Estimates, from a fitted model

# ML-estimated longitudinal sound velocity [km/s]; ML-estimated bulk modulus K [GPa]
Mg3Bi2Se3O12 = 4.3 55
Ba0.95Gd0.05Sn2As2 = 3.7 48.2
YSbIr = 4.4 130
K2Be2Sn2.4Si3.6O15 = 6.3 81
RbAgF2 = 3.3 40.0
GdPd2Si1.95Ga0.05 = 5.0 135
Mg1.9Zn0.1Si0.79Sn0.2Sb0.01 = 6.6 52
CrGe2 = 5.5 118
As2Ba0.14Fe2Rb0.86 = 3.8 45.3
C0.3N0.7 = 4.1 12.0
CsIn2AgTe4 = 2.5 19.1
Dy1.12Ag0.049Sb0.9Rh0.931 = 4.2 110
KSmCuO3 = 5.4 93
FCl = 2.6 7.7
Li4Mo5SO14 = 5.7 88
Sr2HN = 4.6 48.5